## ZrBi2CaO6 (R3)
ML-r2SCAN shifted to the HSE06 gap + spin-orbit coupling results
ordinary index no at 589 nm (E ⊥ c): 2.4

## BiTlLiRb (R3)
ML-r2SCAN shifted to the HSE06 gap + spin-orbit coupling results
ordinary index no at 589 nm (E ⊥ c): 3.3

## RhNaFr2Cl6 (P-31m)
ML-r2SCAN+rVV10 shifted to the HSE06 gap results
ordinary index no at 589 nm (E ⊥ c): 1.9

## K3MoH8 (I-42m)
ML-r2SCAN shifted to the HSE06 gap results
ordinary index no at 589 nm (E ⊥ c): 1.8

## Al4MgAs4Se (R3m)
ML-r2SCAN shifted to the HSE06 gap results
ordinary index no at 589 nm (E ⊥ c): 2.9

## InO6Br3 (R-3c)
ML-r2SCAN+rVV10 shifted to the HSE06 gap results
ordinary index no at 589 nm (E ⊥ c): 1.9

## Hf2La2CoPo2O12 (R-3m)
ML-r2SCAN+U shifted to the HSE06 gap results
ordinary index no at 589 nm (E ⊥ c): 2.3

## Cu3ZnPtO6 (R-3c)
ML-r2SCAN shifted to the HSE06 gap results
ordinary index no at 589 nm (E ⊥ c): 2.6

## ZnTi2MoO6 (R3)
ML-r2SCAN+U shifted to the HSE06 gap results
ordinary index no at 589 nm (E ⊥ c): 3.0

## HgTlKF6 (P312)
ML-r2SCAN+rVV10 shifted to the HSE06 gap results
ordinary index no at 589 nm (E ⊥ c): 1.6

## Mn3CoZnO8 (R-3m)
ML-r2SCAN+U shifted to the HSE06 gap results
ordinary index no at 589 nm (E ⊥ c): 2.6

## Cs2OsF5Cl (I4mm)
ML-r2SCAN+rVV10 shifted to the HSE06 gap results
ordinary index no at 589 nm (E ⊥ c): 1.6

## MoCrMnO6 (P42nm)
ML-r2SCAN+U shifted to the HSE06 gap results
ordinary index no at 589 nm (E ⊥ c): 3.4

## Tc3Rb4Cs2I3Br15 (P-42m)
ML-r2SCAN+rVV10 shifted to the HSE06 gap results
ordinary index no at 589 nm (E ⊥ c): 2.2

## zirconium oxysulfide (P4/nmm)
ML-r2SCAN+rVV10 shifted to the HSE06 gap results
ordinary index no at 589 nm (E ⊥ c): 3.2

## Zn4TlSb3O12 (R3)
ML-r2SCAN shifted to the HSE06 gap results
ordinary index no at 589 nm (E ⊥ c): 2.0

## CaRaS2 (I41/amd)
ML-r2SCAN+rVV10 shifted to the HSE06 gap results
ordinary index no at 589 nm (E ⊥ c): 2.2

## MgNa2H4 (I41/acd)
ML-r2SCAN shifted to the HSE06 gap results
ordinary index no at 589 nm (E ⊥ c): 1.8

## ZrLiNaF6 (P-3c1)
ML-r2SCAN shifted to the HSE06 gap results
ordinary index no at 589 nm (E ⊥ c): 1.5

## Ta2AcCsO7 (P4/mmm)
ML-r2SCAN shifted to the HSE06 gap results
ordinary index no at 589 nm (E ⊥ c): 2.0

## titanium dibromide (P-3m1)
ML-r2SCAN+U+rVV10 shifted to the HSE06 gap results
ordinary index no at 589 nm (E ⊥ c): 2.1

## Sr3Sc2Ti2Ta2O15 (P-3m1)
ML-r2SCAN shifted to the HSE06 gap results
ordinary index no at 589 nm (E ⊥ c): 2.1

## BiAlNi2Ti2 (I-42d)
ML-r2SCAN shifted to the HSE06 gap results
ordinary index no at 589 nm (E ⊥ c): 4.7

## ordered RbBiTe0.5S1.5 (P3m1)
ML-r2SCAN+rVV10 shifted to the HSE06 gap results
ordinary index no at 589 nm (E ⊥ c): 3.7

## α-potassium carbonate
ML-r2SCAN shifted to the HSE06 gap results
ordinary index no at 589 nm (E ⊥ c): 1.6

## NiSr4O5 (P-3m1)
ML-r2SCAN+U shifted to the HSE06 gap results
ordinary index no at 589 nm (E ⊥ c): 1.9

## PdFr2F6 (I4/mmm)
ML-r2SCAN+U shifted to the HSE06 gap results
ordinary index no at 589 nm (E ⊥ c): 1.6

## Al4CdSb4Se (R3m)
ML-r2SCAN shifted to the HSE06 gap results
ordinary index no at 589 nm (E ⊥ c): 3.5

## NaBaBiBr6 (P312)
ML-r2SCAN shifted to the HSE06 gap + spin-orbit coupling results
ordinary index no at 589 nm (E ⊥ c): 2.1

## SnIn2CuO6 (R3)
ML-r2SCAN+U shifted to the HSE06 gap results
ordinary index no at 589 nm (E ⊥ c): 2.1

## Ca3InAlO6 (R3m)
ML-r2SCAN shifted to the HSE06 gap results
ordinary index no at 589 nm (E ⊥ c): 1.9

## HfGe2Bi2P2S11 (P-3m1)
ML-r2SCAN shifted to the HSE06 gap + spin-orbit coupling results
ordinary index no at 589 nm (E ⊥ c): 3.6